Estimates, from a fitted model

Rb2MgTiBi2 — ML-estimated volume per atom: 37.1 Å³
SrB2P2 — ML-estimated volume per atom: 17.20 Å³
Al5Ca4K3O11Si — ML-estimated volume per atom: 14.24 Å³